Estimates, from a fitted model

# ML-estimated band gap [eV]; ML-estimated heat of formation [eV atom⁻¹]; ML-estimated mean atomic volume [Å³]; ML-estimated Debye temperature [kelvin]; ML-estimated relative permittivity
Cu2.06Zn0.816Co0.204Ge0.57Si0.41Se4: 1.51 -0.45 22 260 11.3
Na2Re3Te6: 0.38 -0.35 27 150 20.5
LaAs5: 0.39 -0.59 24 240 21.5
Cs2InAgI6: 1.68 -1.06 42 110 9.1
Sr2LiCu3Se5: 0.89 -1.12 22 220 16.3
Zr2Mn3WO10: 2.38 -2.73 11.9 450 22.8
V1.9P0.1Se2O9: 2.21 -1.64 13.3 360 15.8
Rb2Ag3As3S7: 2.21 -0.47 25 180 11.8
KSmEu2Te5: 0.77 -1.57 35 150 12.8
CoOPrTe: 0.84 -1.87 19.6 220 20.7
Mg1.8Al0.2Si: 0.83 -0.23 21 550 21.2
Sn0.51Ca0.49S: 1.58 -1.44 24 280 25.4
CuAlS0.1Te1.9: 2.16 -0.49 27 230 9.5
Ga6P5N: 1.87 -0.49 18.7 440 11.8
CsSm2Bi2Br13: 2.71 -1.48 36 120 11.2
SrMnIr0.8Te0.2O6: 0.71 -1.79 13.3 340 14.4
Na2Ti(OH)6: 4.49 -1.68 9.4 470 8.8
SrCu2SnTe4: 0.79 -0.60 29 190 15.3
BaSn0.1Ti0.9O3: 3.26 -3.36 13.0 420 149
Rb4CdF6: 7.23 -2.79 20 230 7.0
P-3m1 HfTe0.46S1.54: 1.11 -1.60 24 210 28.6
KGaGeS4: 3.32 -0.95 25 230 7.9
Ba3FeTa2O9: 2.17 -3.11 13.8 390 29.4
Al0.9Ga0.1As0.6Sb0.4: 1.62 -0.43 25 340 11.5
P1.5As0.5O5: 5.28 -2.08 12.1 520 6.2
Al0.83Ga0.17As0.559Sb0.441: 1.54 -0.42 25 330 11.8
GaO5ScZn2: 4.01 -2.53 11.5 510 11.3
As0.1P0.9: 0.39 -0.04 19.9 300 12.7
Sr2FeSn3BO10: 2.43 -2.36 12.8 420 13.5
Sn0.69Ge0.31Se: 0.92 -0.41 26 190 28.7
Tb0.3BiAu0.7O3: 1.87 -1.29 14.9 260 27.3
Cu7SiS5F: 2.11 -0.53 15.6 280 11.5